pyroxene-type BiGaO₃ was studied in ML-DFT (r2SCAN), where its electronic permittivity equals 4.78.
Ag₄Mn₃Ni₂O₁₀ [#2] was studied in ML-HSE06, on the structure from r2SCAN+U, where its electronic permittivity equals 6.55.
Within ML-hybrid DFT (HSE06), Sr₂CoMoO₆ [#225] is found to have an electronic permittivity of 4.86.
Sb15Te2Se16Br15 [P1] was studied in ML-DFT (r2SCAN), where its electronic permittivity by r2SCAN equals 8.5.
H₄C₃SeS₃N [#166] was studied in ML-hybrid DFT (HSE06), where its electronic permittivity equals 4.10.
Cs₂AlPF₁₀ [#148] was studied in ML-hybrid DFT (HSE06), where its electronic permittivity equals 1.91.
Within ML-HSE06, on the structure from r2SCAN+U+rVV10, Ca3TeO7 [Cmcm] is found to have an electronic permittivity of 3.48.
CrGaMoO6 [P212121] was studied in ML-r2SCAN+U and HSE06, where its electronic permittivity equals 5.30.
Within ML-hybrid DFT (HSE06), Y₂CoAlO₆ [#14] is found to have an electronic permittivity of 4.47.
Within ML-DFT (r2SCAN), Mg₁₅GeTe₈S₈ [#5] is found to have an electronic permittivity by r2SCAN of 4.91.
NiAsS₄ [#2] was studied in ML-r2SCAN+rVV10 and PBEsol+U, where its electronic permittivity equals 8.5.
Au₃PSe₄ [#164] was studied in ML-DFT (r2SCAN), where its electronic permittivity equals 7.92.